Estimates, from a fitted model

Table. ML-estimated formation enthalpy [eV/atom].
TiNi2O = -1.25
CoAg₂SeO₅ = -0.81
EuBr₃ (europium(III) bromide) = -2.03
VO₃ = -2.12
AsTe₃Tl₃ = -0.22
CBr₂ = 0.12
Rb₂NaYCl₆ = -2.45
Ta₂Rh₁₇ = -0.25
Ba₃BN₃ = -0.99
Li₂Sn₃SO₉ = -1.90
HoPt (Pm3̄m) = -1.17
O₁₅Sc₆W₂ = -3.34
Cs₂S₃O₁₀ = -1.79
LiBrO₃ = -0.74
NaSrN = -0.38
SmSi₄Ag₃ (Pmn2₁) = -0.21
Ga₂Mo = -0.17
Tl₂S₃ (thallic sulfide) = -0.24
BaGeSO5 = -2.23
AgScF₄ = -3.20
Mn6PtSr4 = -0.13
HfFe = -0.29
HfB₀.₇₂₈O₀.₁₈₂ (Fm3̄m) = -1.24
BeBH₅ = -0.10